{"compound": "FeGa(PO4)2", "space_group": "I-4m2", "system": "T/K = 300", "method": "ML-r2SCAN+U", "isotopically pure lattice thermal conductivity [W/(m K)]": 4.5}
{"compound": "Y3SeO6", "space_group": "R-3", "system": "T/K = 300", "method": "ML-r2SCAN+U", "isotopically pure lattice thermal conductivity [W/(m K)]": 5.4}
{"compound": "Ca2Zn3SeS4", "space_group": "I-4m2", "method": "ML-r2SCAN+rVV10", "mean lattice thermal conductivity with one isotope of each element at 300 K by the Boltzmann equation in r2SCAN [W/(m K)]": 3.22}
{"compound": "strontium osmium oxide Sr3OsO7", "space_group": "P4/mbm", "method": "ML-r²SCAN", "mean lattice thermal conductivity with one isotope of each element at 300 K by the Boltzmann equation in r2SCAN [W/(m K)]": 2.08}
{"compound": "CaGeO2", "space_group": "Cc", "system": "T/K = 300", "method": "ML-r²SCAN", "isotopically pure lattice thermal conductivity [W/(m K)]": 4.0}
{"compound": "silver manganese indium selenide AgMn2InSe4", "space_group": "I-42m", "method": "ML-r2SCAN+rVV10", "mean lattice thermal conductivity with one isotope of each element at 300 K by the Boltzmann equation in r2SCAN [W/(m K)]": 1.65}
{"compound": "lanthanum scandium thallium telluride LaSc2Tl3Te6", "space_group": "Fm-3m", "system": "T/K = 300", "method": "ML-r2SCAN+rVV10", "isotopically pure lattice thermal conductivity [W/(m K)]": 0.69}
{"compound": "Lu4Be3O9", "space_group": "P321", "system": "temperature: 300", "method": "ML-r²SCAN", "mean lattice thermal conductivity with one isotope of each element at 300 K by the Boltzmann equation in r2SCAN [W/(m K)]": 2.18}